formula, functional, remark, result
NaSbO3–LaScO3 heterointerface on a (001) GdScO3 substrate, an ML model of a dielectric-dependent hybrid with spin–orbit coupling, this method failed a lab check, valence-band edge of NaSbO3 above that of LaScO3 -0.7 eV
β-AlGaO3–β-In0.5Al0.5GaO3 heterointerface on a (001) β-Al0.25In0.25Ga1.5O3 substrate, an ML model of a dielectric-dependent hybrid with spin–orbit coupling, this method failed a lab check, valence-band edge of β-AlGaO3 above that of β-Al0.5In0.5GaO3 -0.3 eV